body-centered tetragonal In, S in dilute solid solution / ML-r²SCAN / heat of solution ΔH$_{sol}$ from the pure element 0.11 eV
Ca2RuIn (R3m), (10-17) surface / an ML model of the study of adsorption in HSE06+D4 (starting from r2SCAN's structures) / H adsorption energy (HSE06+D4) -0.89 eV
SrLiAl$_2$In$_2$Cl$_{11}$ (P2$_1$/c), Cl–In antisite pair, charge: 0 / ML-r²SCAN / close anti-site pair energy 1.34 eV
CaMoO3 (Pbcm), (100) surface / ML-r²SCAN / surface formation energy 1.36 J m⁻²
BaNi$_5$As$_2$ (Immm) / ML-r²SCAN (remark: without LO-TO splitting) / highest-frequency Γ mode without LO–TO splitting 290 cm-1
ZrSnS$_3$ (Pnma) / ML-r²SCAN (remark: without LO-TO splitting) / highest-frequency Γ mode without LO–TO splitting 342 cm-1
amorphous In$_7$Si$_{25}$Te$_{36}$Se$_{32}$ / ML-r²SCAN (remark: a learned potential made the glass) / static dielectric constant 9.9
BaGa2O4 (Pnma), Ga and Ba on each other's sites, charge: 0 / ML-r²SCAN / close anti-site pair energy 3.44 eV
Sn$_3$PoSe$_2$ (P3m1), substitutional gallium on the tin site / ML-r2SCAN+rVV10 with HSE06 band edges (remark: further charges may be stable) / (0/−1) acceptor level above the valence band 0.00 eV
HfGeMoO$_6$ (P4$_2$nm) / ML-r²SCAN / effective mass of electrons 8.7 mₑ
MgSb4Te4 (P4/n) / ML-r2SCAN+rVV10 / shear elastic modulus 13.2 GPa
Ca$_4$SbNSe (Cmcm) / ML-r2SCAN+rVV10 / effective mass of electrons 0.35 mₑ
LaNbSi (I4/mmm) / ML-r²SCAN / estimated energy band gap 0.00 eV
BaCu$_2$F$_6$ (P2$_1$/m), fluorine vacancy / ML-HSE06 (remark: further charges may be stable) / (+1/0) donor level above the valence band 2.81 eV
Sb$_2$BeSe (Cmcm) / ML-r²SCAN / estimated energy band gap 0.00 eV
amorphous Si$_{0.71}$Ca$_{0.18}$B$_{0.11}$O$_{0.378}$N$_{0.925}$ / ML-r2SCAN with HSE06's shift (remark: a learned potential made the glass; this method failed a lab check) / estimated Tauc bandgap E$_g$ 4.71 eV
TlNi$_2$S$_2$ (I4/mmm) / ML-r²SCAN / free-carrier plasma frequency 2.47 eV
1L-ZrS$_2$ contacted by Rh(110) / ML-r2SCAN+rVV10 / energy per unit area to separate the interface into unrelaxed slabs 2.37 J m⁻²
β-Al0.25Ga1.75O3/β-Al1.25In0.25Ga0.5O3 on β-Al0.5In0.25Ga1.25O3(010) / an ML model of a dielectric-dependent hybrid + SOC (remark: this method failed a lab check) / valence band discontinuity ΔE$_v$ (positive if higher in β-Al$_{0.25}$Ga$_{1.75}$O$_3$) 0.18 eV
BrSe$_5$ (C2), calculated at 300 K / ML-r2SCAN+rVV10 / isotopically pure lattice thermal conductivity 0.76 W/mK
Mg$_3$ZnBe$_2$Te$_6$(100) surface (I$\bar{4}$2d) / ML-r2SCAN+rVV10 / valence band maximum below the vacuum level 5.78 eV
Li$_2$HgHfF$_8$ (I$\bar{4}$), substitutional niobium on the hafnium site / ML-HSE06 (remark: further charges may be stable) / (+1/0) donor level above the valence band 4.14 eV
SiC(110) [F$\bar{4}$3m]/RbLaSe$_2$(10$\bar{1}$4) [R$\bar{3}$m] junction / ML-r2SCAN+rVV10 (remark: this method failed a lab check) / work of separation (WoS) 0.94 J m⁻²
As2O5 (C2/c), (100) surface, from the bulk band edges / ML-HSE06 / valence band maximum below the vacuum level 10.02 eV
Cr(110) on top of CeO$_2$(110) / ML-r2SCAN+rVV10 with HSE06 band edges / Φ$_{Bn}$ 0.51 eV
Zr$_2$Sc$_2$O$_7$ (C2/c) / ML-r²SCAN / electronic part of the relative permittivity (ε$_{el}$) 3.93
BaBiSbO$_6$ (P$\bar{3}$1c), interstitial hydrogen atom / ML-HSE06 (remark: further charges may be stable) / (0/−1) acceptor level above the valence band 2.91 eV
Sn(100) on top of LiF(110) / ML-r2SCAN+rVV10 with HSE06 band edges / Φ$_{Bn}$ 6.11 eV
amorphous SiTiOx (Si:Ti = 64:36) / ML-r²SCAN (remark: a learned potential made the glass) / form. energy -2.94 eV per atom
Sr$_3$ZrSe$_5$ (Pmma) / ML-r2SCAN+rVV10 / ΔE$_f$ -2.07 eV per atom
SrGdO$_2$F (Pnma), calculated at 300 K / ML-r²SCAN / isotopically pure lattice thermal conductivity 2.21 W/mK
P-31m Ta2N(0001) on R-3m B(10-11) / ML-r2SCAN+rVV10 with HSE06 band edges (remark: this method failed a lab check) / Φ$_{Bn}$ 1.33 eV